{"compound": "AlO(OH)", "space_group": "Pnma, #62", "method": "ML-r²SCAN", "isotopically pure average lattice thermal conductivity at 300 K (r2SCAN, BTE) [W/m·K]": 29.7}